Machine-learning estimates, not calculations

Formula  Theory  Remark  Result
LaPt2(100) [Fd-3m] with a MgPd(110) [Pm-3m] overlayer  ML-predicted r²SCAN+rVV10  -  work of separation per unit area 2.41 J/m2
NaLuS2(0001) [R-3m] with an InS(010) [Pnnm] overlayer  ML-predicted r²SCAN+rVV10  -  work of separation per unit area 0.46 J/m2
P63/mmc Cr2AlC(0001) on P-6m2 WC(10-10)  ML-predicted r²SCAN+rVV10  -  work of separation per unit area 5.9 J/m2
MnO2(100) [P4_2/mnm] with an Ag(111) [Fm-3m] overlayer  ML-predicted r²SCAN+rVV10  this method failed a lab check: work of separation  work of separation per unit area 1.22 J/m2
PdF4(110) [Fdd2] with a SrWO4(101) [I4_1/a] overlayer  ML-predicted r²SCAN+rVV10  -  work of separation per unit area 0.71 J/m2
CuI(10-10) [P6_3mc] with a CrB(010) [Cmcm] overlayer  ML-predicted r²SCAN+rVV10  this method failed a lab check: work of separation  work of separation per unit area 2.21 J/m2
V(110) bonded to molybdite-structured MoO3(100)  ML-predicted r²SCAN+rVV10  this method failed a lab check: a work of adhesion's change between two substrates  interface separation energy 4.15 J/m2
Fd-3m TiW(100) [bcc (100)] on Fm-3m DyH2(111)  ML-predicted r²SCAN+rVV10  -  work of separation per unit area 2.29 J/m2